LiCu(SO4)F (space group P-1), 300 K; ML-r2SCAN+U; phonon thermal conductivity of the isotopically pure crystal 2.10 W/mK
SrTa2O3(PO4)2 (space group R-3m), 300 K; ML-DFT (r2SCAN); phonon thermal conductivity of the isotopically pure crystal 2.01 W/mK